Compound  Method  Remark  Result
amorphous Hf69Pb31 oxide  ML-r2SCAN meta-GGA  a learned potential made the glass  static dielectric constant 20.8
Bi₂Ir₂O₇ (100)/BaZrO₃ (100)  ML-r2SCAN+rVV10  this method failed a lab check  W_sep 1.53 J m⁻²